# Values estimated by a neural network for possibly hypothetical materials (not first-principles results)

Calculations on the (001) surface of SrCdO2 (Pnma) (from the bulk band edges) with ML-r²SCAN yield an ionisation energy of 5.76 eV.